Estimated by a model fitted to DFT

{"compound": "I-42d CuAlS2(110) on P-3m1 Mg3Nb6O11(11-20)", "method": "ML-predicted r2SCAN+rVV10", "work of separation [J/m²]": 1.45}
{"compound": "LaCuO3(01-12)/niobium arsenide (001) stack", "method": "ML-predicted r2SCAN+rVV10", "work of separation [J/m²]": 6.67}
{"compound": "niobium diantimonide (20-1)/MgAg(100) stack", "method": "ML-predicted r2SCAN+rVV10", "work of separation [J/m²]": 1.7}
{"compound": "cubic lanthanum(100)/potassium telluride (110) stack", "method": "ML-predicted r2SCAN+rVV10", "remark": "this method failed a lab check: work of separation", "work of separation [J/m²]": 0.61}